Estimates for ideal, clean interfaces

Formula & Method & Work of separation W_sep [J/m²] \\
\hline
tetragonal ditantalum silicide (101) on cubic YMg(100) & ML-r2SCAN+rVV10 & 2.96 \\